La2CoBi4 [P-4m2] by ML-r2SCAN → imaginary part of the dielectric constant due to interband transitions at 3 eV 11.6
YPdCu₄ [F-43m] by ML-r2SCAN → imaginary part of the dielectric constant due to interband transitions at 3 eV 11.1